| Crystal | Symmetry | Functional | Result |
|---|---|---|---|
| I4/mcm Mo5Si3(100) on R3m BaTiO3(11-20) | - | ML-r2SCAN+rVV10 | smallest cross-interface atomic separation 1.93 Å |
| Ca2AuZn4Ge3 | P-4m2 | ML-r²SCAN | interband part of Im ε(ω) at a photon energy of 1.5 eV 14.0 |
| LiY6Al3Se14 | P3 | ML-r2SCAN shifted to the HSE06 gap | estimated optical absorption onset relative to E_g 0.280 eV |
| Al2SnO(BO3)2 | R32 | ML-r2SCAN shifted to the HSE06 gap | ideal solar cell efficiency for a 0.5 μm thick absorber with direct absorption only 0.0 % |
| Sc6CrP2S3 | C2/m | ML-r²SCAN | interband part of Im ε(ω) at a photon energy of 2 eV 9.7 |
| NdCu2B2 | Fddd | ML-r²SCAN | α_s (opaque sample) 46.1 % |
| Ti2RhCu | P21/m | ML-r²SCAN | plasmonic FOM (−Re ε/Im ε) at 633 nm 0.05 |
| Sr2Ca7Ga | P-4m2 | ML-r²SCAN | volume-normalized absorption cross section of a small nanosphere in water (400–700 nm) 62.6 μm²/μm³ |